# Neural-network predictions for possibly hypothetical materials

We ran ML-hybrid DFT (HSE06) on Rb₄Zn₃F₁₀ (rubidium zinc fluoride) in P-1 and found that its estimated E_gap is 6.74 eV. When Ti₉H₇Cl₂NO in P-1 is calculated with ML-hybrid DFT (HSE06), the estimated E_gap is 0.00 eV. When Cs₅V₂Se₆ (cesium vanadium selenide) in P1 is calculated with ML-hybrid DFT (HSE06), the estimated E_gap is 1.63 eV. We ran ML-hybrid DFT (HSE06) on Rb₂Na₄Zn₂O₅ (rubidium sodium zinc oxide) in C2/m and found that its estimated E_gap is 3.04 eV. We ran ML-DD-r2SCANH with spin-orbit coupling on CsPbAsO₄ in P2₁/m and found that its estimated E_gap is 6.05 eV. When CeOI in P4/nmm is calculated with ML-DD-RSH-CAM with spin-orbit coupling, the estimated E_gap is 4.03 eV. We ran ML-hybrid DFT (HSE06) on Sc2GeS5 in Imm2 and found that its estimated E_gap is 2.19 eV. We ran ML-hybrid DFT (HSE06) on NaLiCa₃Tl₆ReBr₁₈ in P-31c and found that its estimated E_gap is 2.97 eV. When Y₆Ag₂GePtSe₈ in I4/mmm is calculated with ML-hybrid DFT (HSE06), the estimated E_gap is 0.00 eV. We ran ML-hybrid DFT (HSE06) on HfWMn₂Si₂ (hafnium tungsten manganese silicide) in P-4m2 and found that its estimated E_gap is 0.00 eV. We ran ML-hybrid DFT (HSE06) on Fr₄KCa₃F₁₂ (francium potassium calcium fluoride) in Im-3m and found that its estimated E_gap is 0.00 eV. We ran ML-hybrid DFT (HSE06) on Mo₄Fe₂C (molybdenum iron carbide) in Fd-3m and found that its estimated E_gap is 0.00 eV. We ran ML-DD-r2SCANH on KNa2Mg2F7 in I4/mmm and found that its estimated E_gap is 11.26 eV. When Be6ZnHgS8 in Pmn21 is calculated with ML-HSE06+D3, the estimated E_gap is 3.70 eV. We ran ML-hybrid DFT (HSE06) on MnGa₃₅O₃₆ (manganese gallium oxide) in Cm and found that its estimated E_gap is 1.62 eV. When Ta2WCr in P4/mmm is calculated with ML-hybrid DFT (HSE06), the estimated E_gap is 0.00 eV. When Sr₃Zn₃Sc₄O₁₂ (strontium zinc scandium oxide) in I4/mmm is calculated with ML-hybrid DFT (HSE06), the estimated E_gap is 3.65 eV. We ran ML-hybrid DFT (HSE06) on NdAgTe₂ (neodymium silver telluride) in P-42₁m (remark: 4f levels left out) and found that its estimated E_gap is 1.45 eV. We ran ML-hybrid DFT (HSE06) on TmAs (thulium arsenide) in Fm-3m (remark: 4f levels left out) and found that its estimated E_gap is 0.00 eV. We ran ML-hybrid DFT (HSE06) on Cs₂Rb₂SeS in P4mm and found that its estimated E_gap is 2.88 eV. When Cs4Na3CaSbSe3 in Cmc21 is calculated with ML-HSE06+D3, the estimated E_gap is 2.04 eV. When Bi4O2(SO4)S3 in C2 is calculated with ML-DD-r2SCANH, the estimated E_gap is 1.97 eV. When LiZn₂GaSe₄ (lithium zinc gallium selenide) in I-42m is calculated with ML-GW (G0W0 from r2SCAN), the estimated E_gap is 3.19 eV. When AgH₁₁C₁₄N₉ in P4₂/mmc is calculated with ML-hybrid DFT (HSE06), the estimated E_gap is 1.95 eV. We ran ML-DD-RSH-CAM with spin-orbit coupling on VHSeS in R3m and found that its estimated E_gap is 1.44 eV. When Tb₂MgS₄ (terbium magnesium sulfide) in Fd-3m is calculated with ML-hybrid DFT (HSE06) (remark: 4f levels left out), the estimated E_gap is 2.69 eV. When Si₂Ge₄Ir₆O₂₁ in P4₂/mcm is calculated with ML-hybrid DFT (HSE06), the estimated E_gap is 2.26 eV. When Cs2WO4 in I4/mmm is calculated with ML-hybrid DFT (HSE06), the estimated E_gap is 3.34 eV. We ran ML-DD-r2SCANH with spin-orbit coupling on K₄BaV₂S₈ (potassium barium vanadium sulfide) in Ibam and found that its estimated E_gap is 3.03 eV. We ran ML-hybrid DFT (HSE06) on KBi(SeO₄)₂ in R-3 and found that its estimated E_gap is 4.78 eV. We ran ML-hybrid DFT (HSE06) on CsBeHgF6 in Imma and found that its estimated E_gap is 1.62 eV. When C₁₅H₁₃VN₂O₄ in P-1 is calculated with ML-hybrid DFT (HSE06), the estimated E_gap is 3.17 eV.